A fitted model's guesses (not simulated directly).

1. BiTa2O6 [P42/mnm]: ML-r2SCAN meta-GGA vib. free energy (298 K) 25 meV/atom
2. Ba3VO6 [R-3, rhombohedral]: ML-r2SCAN meta-GGA vib. free energy (298 K) 3 meV/atom
3. H9C9N5O12F10 [P-1, triclinic]: ML-r2SCAN meta-GGA vib. free energy (298 K) 132 meV/atom
4. ZnNiGaF4 [C2/c, monoclinic]: ML-r²SCAN+U vib. free energy (298 K) -2 meV/atom
5. Er2(SO3)3 [P-1, triclinic]: ML-r2SCAN meta-GGA vib. free energy (298 K) 50 meV/atom
6. Ag2HfF6 [P21/c]: ML-r2SCAN meta-GGA vib. free energy (298 K) -18 meV/atom
7. AgGaSiSe4 [I-4, tetragonal]: ML-r²SCAN+rVV10 vib. free energy (298 K) -29 meV/atom
8. LiMg(SO4)F [C2/c, monoclinic]: ML-r2SCAN meta-GGA vib. free energy (298 K) 66 meV/atom
9. NaMg3Ga8 [P3m1, trigonal]: ML-r2SCAN meta-GGA vib. free energy (298 K) -37 meV/atom
10. La2CoGeO6 [P2_1/c, monoclinic]: ML-r²SCAN+U vib. free energy (298 K) 29 meV/atom
11. Sr2Co3As2O2 [I4/mmm, tetragonal]: ML-r2SCAN meta-GGA vib. free energy (298 K) -6 meV/atom
12. Pb2RhOsO6 [C2/m]: ML-r2SCAN meta-GGA vib. free energy (298 K) 17 meV/atom
13. Ca3SeTi2O9 [P6_3/mmc, hexagonal]: ML-r2SCAN meta-GGA vib. free energy (298 K) 34 meV/atom
14. AgNb3O8 [Ibam, orthorhombic]: ML-r2SCAN meta-GGA vib. free energy (298 K) 38 meV/atom
15. Rb3CaNp2O9 [P3m1, trigonal]: ML-r²SCAN+U vib. free energy (298 K) 6 meV/atom
16. ScPtSe [F-43m, cubic]: ML-r2SCAN meta-GGA vib. free energy (298 K) -38 meV/atom
17. C6H7N5O4S [P-1]: ML-r²SCAN+rVV10 vib. free energy (298 K) 170 meV/atom
18. MnP (manganese monophosphide) [Cmcm, orthorhombic]: ML-r2SCAN meta-GGA vib. free energy (298 K) 16 meV/atom
19. Ni2HfP [P6_3/mmc, hexagonal]: ML-r2SCAN meta-GGA vib. free energy (298 K) -7 meV/atom
20. Sr3InBr3F6 [P6_3/m, hexagonal]: ML-r2SCAN meta-GGA vib. free energy (298 K) -18 meV/atom
21. TeSO4 [C2/c]: ML-r2SCAN meta-GGA vib. free energy (298 K) 42 meV/atom
22. KTlZn2(BO3)2 [P-1]: ML-r2SCAN meta-GGA vib. free energy (298 K) 42 meV/atom
23. InS3 [P1, triclinic]: ML-r²SCAN+rVV10 vib. free energy (298 K) -15 meV/atom
24. Tl2AgAuHfTe4 [Pccm, orthorhombic]: ML-r2SCAN meta-GGA vib. free energy (298 K) -86 meV/atom